All results below come from a machine-learned surrogate that estimates what the named method would give; none is a calculation or measurement. Some random noise has been added.

The ML-predicted HSE06 value of the pair binding energy (neutral defects, positive if bound) for a pair made of a titanium substitutional on magnesium and chlorine in an interstitial position in MgO is 6.4 eV.
For a fluorine atom occupying an arsenic lattice site complexed with a chlorine interstitial defect in cubic BAs, ML-predicted HSE06 gives the pair binding energy (positive means attraction) for neutral defects as 5.19 eV.
Method: ML-predicted HSE06; property: complex binding energy for neutral pair from neutral constituents (isolated defects minus complex); structure: the Al_{i}-O_{i} associate in fluorite ceria; value: 2.6 eV.
The ML-predicted r2SCAN value of the relaxed work of separation (impurity left on the energetically preferred surface) for a film of Co(0001) on Sn-terminated orthorhombic perovskite-structured SrSnO₃(010) with a sheet density of 4.1e14 nitrogen atoms per cm² at the interface (remark: not checked against measurements) is 1.41 J/m2.
Applied to the complex formed by a palladium interstitial and a platinum interstitial in zincblende Si₀.₅Ge₀.₅ (chemically ordered alloy), ML-predicted HSE06 gives the pairing energy (positive = bound) for neutral defects as 0.98 eV.
[ML-predicted r2SCAN] The work of separation after relaxation for fluorite-structured SrF₂(111) coated with Cr(110), with fluorine at a dose of 1.3e15 cm^-2 at the boundary (remark: not checked against measurements) is 0.3 J/m2.
We consider selenium occupying one Si site at the interface that Si(100) forms with La₅Si₃ (remark: an idealized interface), for which the ML-predicted r2SCAN solute segregation energy (energy with the dopant at its preferred interface site less that with it in the semiconductor) is -3.93 eV.
[ML-predicted HSE06] The binding energy E_b (positive if bound) for neutral pair from neutral constituents for Co(i)-O(i) in ferroelectric orthorhombic HfO2 is about 2.18 eV.
Next is sulfur at an interstitial site at the boundary between Si(111) and a film of WC (WC type) (remark: an idealized interface), where ML-predicted r2SCAN puts the dopant segregation energy (best interface site relative to the semiconductor interior, negative if the interface is preferred) at -1.7 eV.
Result for Ni(111) on HfO₂(001) (baddeleyite type) with chromium at a coverage of 0.67 ML between them (remark: not checked against measurements), ML-predicted r2SCAN level, relaxed interfacial work of separation: 1.90 J/m2.
Next is tin occupying one Si site at the interface of La₀.₆Sc₀.₄O₁.₅ on SiGe(100) (remark: an idealized interface; a learned potential made the glass), where ML-predicted r2SCAN puts the segregation energy per atom (most stable interface position minus a position inside the semiconductor) at 0.0 eV.
The pairing energy (positive = bound) for neutral defects that ML-predicted HSE06 assigns to Zn on Ce's site next to interstitial H in ceria (CeO2) (Fm-3m) is 4.3 eV.
The total vacancy-dopant binding energy obtained with ML-predicted HSE06 for the vacancy-centred Bi3AlV cluster in diamond-cubic Ge (Fd-3m) (remark: all defects neutral) is 4.9 eV.
As for the Na_Si-Mo_Si complex in diamond cubic Si, the binding energy (positive if they attract) (between neutral defects) with ML-predicted HSE06 comes out at about 1.73 eV.
[ML-predicted r2SCAN] The dopant segregation energy for the Mg_Si substitutional defect at the interface of Si(100) with an overlayer of Zr₀.₉Al₀.₁O₁.₉₅ (remark: an idealized interface; a learned potential made the glass) is -0.78 eV.
[ML-predicted r²SCAN+rVV10] The relaxed separation work for Na(110) on bixbyite-structured Sc₂O₃(110) with hydrogen impurities at 1.2e15 cm⁻² trapped beneath the film (remark: this method failed a lab check: a work of adhesion's change between two substrates) is 0.8 J/m2.
For TiN(001) deposited over 10.4 atoms of boron per square nanometre on α-MoB-structured MoB(112) (remark: not checked against measurements), we find the ML-predicted r2SCAN relaxed work of adhesion to be about 2.0 J/m2.
